Estimated by a model fitted to DFT

- orthorhombic AuSn₄(001)/hexagonal AuSn(0001) junction: ML-predicted r²SCAN+rVV10 work of separation W_sep 1.7 J/m2